Formula; Symmetry; Functional; Square root of the mean-square Fermi velocity [×10⁵ m/s]
Hf2AuO; P4/mmm; ML-r2SCAN meta-GGA; 5.22